Calculated results with some random noise added

Formula, Symmetry, Case, Theory, Hopping barrier for long-range diffusion (within the (0 0 1) plane) [eV]
BN, P63/mmc, "Al migration by the interstitial mechanism, hexagonal, charge +3", approximate r2SCAN, 0.9